Rough figures, taken from calculations and perturbed at random

[approximate HSE] BN in F-43m, S on N's site next to a vacancy of N (remark: S_N–v_N can rearrange into a lower defect; v_N can rearrange into a lower defect): Eb (energy cost of separating the pair) for (S_N-V_N)•• from S_N• + V_N• = -0.24 eV
[approximate HSE] zircon-type HfSiO4, boron at the silicon position complexed with boron at the silicon position (remark: the host may rearrange around B_Si–B_Si(0)): Eb (energy cost of separating the pair) for neutral pair from neutral constituents = 0.65 eV
[approximate HSE] GaN, nitrogen-site vacancy complexed with boron at the gallium position: Eb (energy cost of separating the pair) for (B_Ga-V_N)••• from B_Ga× + V_N••• = 1.15 eV
[approximate HSE] β-Ga2O3, hafnium at the gallium position complexed with iron at the gallium position: Eb (energy cost of separating the pair) for EF at the CBM = 0.71 eV